orthorhombic ordered Ga₀.₇₅Al₀.₂₅N(110) in #40, from the bulk band edges / ML-HSE06 / IP: 6.6 eV